Machine-learning estimates, not calculations

Calculations on P on C's site next to a vacancy of Si in 4H-SiC with estimated HSE06 (remark: shallow levels aren't counted) yield a transition level above valence band (+1/0) of 0.45 eV.
With surrogate HSE06, we obtain for interstitially diffusing Cr in the +1 charge state in GaN (P63mc) (wurtzite) a long-range migration barrier of 1.37 eV.
Calculations on cadmium at a germanium site beside substitutional carbon on the silicon sublattice in zinc-blende SiGe (an ordered alloy) with ML-estimated HSE06 yield a fixed-charge binding energy (q = -2) of 0.55 eV.
Calculations on the Ru interstitial [+1] in ZrO2 (P42/nmc) (tetragonal) with surrogate r2SCAN yield a migration enthalpy of 2.23 eV.